These calculated values have been blurred a little, so none is exact.

Using approximate HSE06, we find that the interface segregation energy E$_{seg}$ with respect to bulk Si for indium substituted for germanium or silicon at the interface of Ge grown on Si(111) (1.95×10¹⁴ per cm²) is -0.44 eV.
Here the bulk-to-interface segregation energy ΔE$_{seg}$ (GaAs bulk reference) for S in place of As at the interface of Al0.25Ga0.75As on GaAs(001) (1.56×10¹⁴ per cm²) is given by approximate r²SCAN as about 0.0 eV.
Approximate HSE06 puts the bulk-to-interface segregation energy ΔE$_{seg}$ (AlN bulk reference) for Se_N at the AlN/GaN(0001) interface (2.85×10¹⁴ per cm²) at -0.73 eV.
Entry for lead substituted for germanium or silicon at the interface of Ge grown on Si(110) (1.59×10¹⁴ per cm²): approximate r²SCAN interface segregation energy E$_{seg}$ with respect to bulk Si = about -0.01 eV.
Note that the approximate r²SCAN interface segregation energy E$_{seg}$ with respect to bulk Ge for Si$_{0.5}$Ge$_{0.5}$ on Ge(001) with a substitutional Se impurity (Ge or Si site) at the interface (0.78×10¹⁴ per cm²) (remark: the alloy is an ordered stand-in) is about -0.21 eV.
In this work, the bulk-to-interface segregation energy ΔE$_{seg}$ (GaAs bulk reference) for interfacial Sn occupying Al or Ga lattice sites in the Al$_{0.5}$Ga$_{0.5}$As/GaAs(001) heterostructure (1.56×10¹⁴ per cm²) at the approximate HSE06 level is about -0.1 eV.
For the bulk-to-interface segregation energy ΔE$_{seg}$ (GaN bulk reference) of an interstitial fluorine atom at the interface of AlN grown on (0001)-oriented GaN (2.85×10¹⁴ per cm²), approximate r²SCAN yields -0.4 eV.
The approximate r²SCAN bulk-to-interface segregation energy ΔE$_{seg}$ (GaAs bulk reference) for Ge in place of Ga or In at the interface of In0.25Ga0.75As on GaAs(001) (0.78×10¹⁴ per cm²) is -0.03 eV.
The approximate r²SCAN interface segregation energy E$_{seg}$ with respect to bulk Ge for S in place of Ge at the interface of GaAs on Ge(110) (1.46×10¹⁴ per cm²) (remark: another sort of site lies lower) is -0.5 eV.
The approximate HSE06 functional places the bulk-to-interface segregation energy ΔE$_{seg}$ (Si$_{0.25}$Ge$_{0.75}$ bulk reference) for substitutional N on Ge or Si sites at the Ge/Si$_{0.25}$Ge$_{0.75}$(001) interface (1.59×10¹⁴ per cm²) (remark: another sort of site lies lower; the alloy is an ordered stand-in) at about 0.1 eV.
The approximate HSE06 functional places the interface segregation energy E$_{seg}$ with respect to bulk Si for Cu_i at the Ge/Si(111) heterointerface (1.95×10¹⁴ per cm²) (remark: another sort of site lies lower) at about 0.05 eV.
Property: bulk-to-interface segregation energy ΔE$_{seg}$ (In$_{0.25}$Ga$_{0.75}$N bulk reference); system: interfacial Mn occupying Ga or In lattice sites in the In$_{0.25}$Ga$_{0.75}$N/GaN(0001) heterostructure (2.85×10¹⁴ per cm²) (remark: a nearly equal site gives another shift); approximate HSE06 value: 0.0 eV.
